{"formula": "Sr8Zn8O23", "sg": "#107", "case": "neutral strontium-site vacancy (VSr), Sr-rich limit", "xc": "ML-r²SCAN+U", "defect formation enthalpy ΔHf [eV]": 7.9}
{"formula": "SrReO2N", "sg": "#51", "case": "neutral oxygen-site vacancy (VO), O-rich limit", "xc": "ML-r2SCAN meta-GGA", "defect formation enthalpy ΔHf [eV]": 4.7}
{"formula": "Cr2In3GeTe9", "sg": "#162", "case": "neutral indium-site vacancy (VIn), In-rich limit", "xc": "ML-r²SCAN+rVV10", "defect formation enthalpy ΔHf [eV]": 1.6}
{"formula": "ordered Mg0.75Zn0.25Se", "sg": "#215", "case": "neutral selenium-site vacancy (VSe), Se-rich limit", "xc": "ML-r²SCAN+rVV10", "defect formation enthalpy ΔHf [eV]": 4.4}
{"formula": "Sr2Ga6Sn2TeSe12", "sg": "Pmn21", "case": "neutral Te vacancy, Te-rich", "xc": "ML-r2SCAN meta-GGA", "defect formation enthalpy ΔHf [eV]": 2.0}
{"formula": "As21Mn8C12Bi7", "sg": "Fm-3m", "case": "neutral As vacancy, As-rich", "xc": "ML-r2SCAN meta-GGA", "defect formation enthalpy ΔHf [eV]": 0.7}
{"formula": "InSiSe3", "sg": "P-31m", "case": "neutral Se vacancy, Se-rich", "xc": "ML-r²SCAN+rVV10", "defect formation enthalpy ΔHf [eV]": 2.4}
{"formula": "In2Ga3O7", "sg": "#194", "case": "neutral indium-site vacancy (VIn), In-rich limit", "xc": "ML-r2SCAN meta-GGA", "defect formation enthalpy ΔHf [eV]": -0.2}
{"formula": "Cu2Zn", "sg": "Cmmm", "case": "neutral Zn vacancy, Zn-rich", "xc": "ML-r2SCAN meta-GGA", "defect formation enthalpy ΔHf [eV]": 1.1}
{"formula": "GeAl2O5", "sg": "P21/c", "case": "neutral O vacancy, O-rich", "xc": "ML-r2SCAN meta-GGA", "defect formation enthalpy ΔHf [eV]": 4.2}
{"formula": "K3La3US8", "sg": "#166", "case": "neutral lanthanum-site vacancy (VLa), La-rich limit", "xc": "ML-r²SCAN+rVV10", "defect formation enthalpy ΔHf [eV]": 6.7}
{"formula": "K3DyNb2O8", "sg": "#164", "case": "neutral oxygen-site vacancy (VO), O-rich limit", "xc": "ML-r2SCAN meta-GGA", "defect formation enthalpy ΔHf [eV]": 6.0}
{"formula": "Cr3Ta16O23", "sg": "#65", "case": "neutral chromium-site vacancy (VCr), Cr-rich limit", "xc": "ML-r2SCAN meta-GGA", "defect formation enthalpy ΔHf [eV]": 0.3}
{"formula": "Sc8CO3S3", "sg": "#166", "case": "neutral sulfur-site vacancy (VS), S-rich limit", "xc": "ML-r2SCAN meta-GGA", "defect formation enthalpy ΔHf [eV]": 4.7}
{"formula": "AgGeIrO6", "sg": "#15", "case": "neutral silver-site vacancy (VAg), Ag-rich limit", "xc": "ML-r2SCAN meta-GGA", "defect formation enthalpy ΔHf [eV]": 2.8}
{"formula": "ZrMnSi2", "sg": "Immm", "case": "neutral Zr vacancy, Zr-rich", "xc": "ML-r2SCAN meta-GGA", "defect formation enthalpy ΔHf [eV]": 4.0}
{"formula": "CaLa2CdSe5", "sg": "I4/mcm", "case": "neutral Se vacancy, Se-rich", "xc": "ML-r²SCAN+rVV10", "defect formation enthalpy ΔHf [eV]": 2.2}
{"formula": "FeTi4S8", "sg": "#12", "case": "neutral iron-site vacancy (VFe), Fe-rich limit", "xc": "ML-r2SCAN meta-GGA", "defect formation enthalpy ΔHf [eV]": 0.4}
{"formula": "CsPaTeO6", "sg": "Imma", "case": "neutral O vacancy, O-rich", "xc": "ML-r2SCAN meta-GGA", "defect formation enthalpy ΔHf [eV]": 2.6}
{"formula": "Sb2InTe", "sg": "#63", "case": "neutral indium-site vacancy (VIn), In-rich limit", "xc": "ML-r²SCAN+rVV10", "defect formation enthalpy ΔHf [eV]": 0.8}
{"formula": "YPd2Sn2", "sg": "#129", "case": "neutral tin-site vacancy (VSn), Sn-rich limit", "xc": "ML-r2SCAN meta-GGA", "defect formation enthalpy ΔHf [eV]": 1.4}
{"formula": "ScZr3Pd4", "sg": "#139", "case": "neutral zirconium-site vacancy (VZr), Zr-rich limit", "xc": "ML-r2SCAN meta-GGA", "defect formation enthalpy ΔHf [eV]": 1.4}
{"formula": "Li4PtSr", "sg": "#191", "case": "neutral platinum-site vacancy (VPt), Pt-rich limit", "xc": "ML-r2SCAN meta-GGA", "defect formation enthalpy ΔHf [eV]": 2.7}
{"formula": "Sc2CuCd2P3", "sg": "#29", "case": "neutral copper-site vacancy (VCu), Cu-rich limit", "xc": "ML-r2SCAN meta-GGA", "defect formation enthalpy ΔHf [eV]": 0.3}
{"formula": "Sr4Ag3Zn", "sg": "#25", "case": "neutral strontium-site vacancy (VSr), Sr-rich limit", "xc": "ML-r2SCAN meta-GGA", "defect formation enthalpy ΔHf [eV]": 1.7}
{"formula": "Fe3B", "sg": "I-42m", "case": "neutral B vacancy, B-rich", "xc": "ML-r2SCAN meta-GGA", "defect formation enthalpy ΔHf [eV]": 1.5}
{"formula": "Ra11Mg2Si10", "sg": "#12", "case": "neutral silicon-site vacancy (VSi), Si-rich limit", "xc": "ML-r2SCAN meta-GGA", "defect formation enthalpy ΔHf [eV]": 1.3}
{"formula": "Cu2ZnSnTe3S", "sg": "#8", "case": "neutral sulfur-site vacancy (VS), S-rich limit", "xc": "ML-r²SCAN+rVV10", "defect formation enthalpy ΔHf [eV]": 2.2}
{"formula": "KPtH", "sg": "#131", "case": "neutral hydrogen-site vacancy (VH), H-rich limit", "xc": "ML-r2SCAN meta-GGA", "defect formation enthalpy ΔHf [eV]": 1.2}
{"formula": "CsK2NbO4", "sg": "#121", "case": "neutral potassium-site vacancy (VK), K-rich limit", "xc": "ML-r2SCAN meta-GGA", "defect formation enthalpy ΔHf [eV]": 4.5}
{"formula": "RbSbO3", "sg": "#167", "case": "neutral oxygen-site vacancy (VO), O-rich limit", "xc": "ML-r2SCAN meta-GGA", "defect formation enthalpy ΔHf [eV]": 3.2}
{"formula": "Sn2OBr2·H2O", "sg": "P42", "case": "neutral O vacancy, O-rich", "xc": "ML-r2SCAN meta-GGA", "defect formation enthalpy ΔHf [eV]": 3.7}